Machine-learning estimates for materials that may not exist (not calculations):

Calculations on SnAsO3F (P21/c, No. 14) with ML-r2SCAN+rVV10 (remark: without LO-TO splitting) yield a highest zone-center phonon frequency of 862 cm-1.

Calculations on MgNi3Si3As6S (P63mc, No. 186) with ML-r2SCANh (remark: without LO-TO splitting) yield a highest zone-center phonon frequency of 488 cm-1.

Calculations on Cd3In2Sn3O12 (Cmcm, No. 63) with ML-DFT (r2SCAN) (remark: without LO-TO splitting) yield a highest zone-center phonon frequency of 733 cm-1.

With ML-DFT (r2SCAN), we obtain for ZrMn10Ga4Si3 (Cmcm, No. 63) (remark: without LO-TO splitting) a highest zone-center phonon frequency of 378 cm-1.

With ML-DFT (r2SCAN), we obtain for C32H22O2 (P-1, No. 2) (remark: without LO-TO splitting) a highest zone-center phonon frequency of 3242 cm-1.

Calculations on MgV2SiO8 (I-42d) with ML-r2SCAN+U (remark: without LO-TO splitting) yield a highest zone-center phonon frequency of 1078 cm-1.

With ML-B3LYP, we obtain for MgZnS2 (Pna21, No. 33) (remark: without LO-TO splitting) a highest zone-center phonon frequency of 361 cm-1.

With ML-r2SCAN+U, we obtain for Tl2PuF6 (I212121, No. 24) (remark: without LO-TO splitting) a highest zone-center phonon frequency of 482 cm-1.

Calculations on TcGa2Sn (P-421m, No. 113) with ML-r2SCAN+rVV10 (remark: without LO-TO splitting) yield a highest zone-center phonon frequency of 294 cm-1.

With ML-DFT (r2SCAN), we obtain for Gd2Hf3Mg3O12 (Pnma, No. 62) (remark: without LO-TO splitting) a highest zone-center phonon frequency of 778 cm-1.

Calculations on NiS2O6F2 (P-3, No. 147) with ML-r2SCAN+U+rVV10 (remark: without LO-TO splitting) yield a highest zone-center phonon frequency of 1259 cm-1.

Calculations on Cs2HfF6 (I4/m) with ML-DFT (r2SCAN) (remark: without LO-TO splitting) yield a highest zone-center phonon frequency of 557 cm-1.

Calculations on Ca2SbCl (R-3m, No. 166) with ML-HSEsol (remark: without LO-TO splitting) yield a highest zone-center phonon frequency of 236 cm-1.

With ML-DFT (r2SCAN), we obtain for Cu2ZrO5 (P21/m, No. 11) (remark: without LO-TO splitting) a highest zone-center phonon frequency of 779 cm-1.

With ML-DFT (r2SCAN), we obtain for TaCo15Si10 (P2221, No. 17) (remark: without LO-TO splitting) a highest zone-center phonon frequency of 486 cm-1.

Calculations on HfGaPN4 (P41212, No. 92) with ML-DFT (r2SCAN) (remark: without LO-TO splitting) yield a highest zone-center phonon frequency of 1003 cm-1.